Machine-learning estimates, not calculations

Calculations on CdS(0001)B [P63mc] on an Ag5SbS4(110) [Cmc21] substrate with estimated r2SCAN+rVV10 yield an interface separation energy of 0.6 J/m^2.